Estimates, from a fitted model

For each compound: ML-estimated energy gap [eV]; ML-estimated bulk modulus K [GPa]; ML-estimated highest optical phonon frequency [cm-1]; ML-estimated thermal conductivity k [W/m·K]
ordered NaIn₀.₅Ga₀.₅S₂ | 3.15, 34.1, 380, 2.17
Cs₀.₉₅Rb₀.₀₅EuP₄O₁₂ | 3.33, 42.9, 1252, 2.81
Cu₄SiO₆ | 2.38, 113, 926, 4.14
Mn0.05Fe0.95F2 | 5.65, 100, 519, 3.81
La0.56Y0.44H3 | 2.23, 71, 1574, 3.70
Ti₃Pr₄O₁₂ | 3.73, 163, 755, 2.01
RuGe₂ | 0.36, 169, 311, 6.1
Yb₂K₂Ge₃O₁₀ | 3.88, 81, 878, 3.81
KHoEuS₃ | 2.21, 45.7, 265, 1.98
Al₀.₂₄In₀.₇₆N | 1.76, 148, 701, 23.4
Ag₇PO₆ | 1.89, 80, 845, 1.04
Hg₀.₉Zn₀.₁Te | 0.15, 44.1, 166, 0.94
MgZn2Sb2 | 0.30, 48.4, 213, 2.04
Li2Al2As2S9 | 2.65, 24.7, 485, 2.04
RhGdO₃ | 1.74, 191, 639, 4.78
Lu₀.₃₈Tm₀.₆₂VO₄ | 3.64, 141, 906, 6.3
EuAg2AsSe4 | 1.34, 47.8, 241, 0.52
ZnHg₃S₁.₉O₀.₁Cl₄ | 2.58, 27.3, 470, 0.412
RbNb₃Se₂S₁₂ | 1.62, 21.4, 522, 1.39
CuTmO₂ (R3̄m, no. 166) | 3.60, 136, 683, 6.0
Li₁.₂Na₀.₈Ti₃Bi₄O₁₂ | 3.21, 83, 824, 1.19
Co₄Sr₄S₁₁ | 0.80, 54, 405, 1.33
Mn2CoGe2O7 | 3.11, 129, 806, 3.50
YTbO₃ | 5.41, 152, 615, 3.12